Approximate values from a learned model for materials that may not exist (not first-principles results):

ML-DFT (PBEsol) run on Ba3Pd3Si2 in R-3m finished: room-temperature resistivity = 72 μΩ-cm
ML-DFT (PBEsol) run on tantalum carbide in I4/mmm finished: room-temperature resistivity = 15 μΩ-cm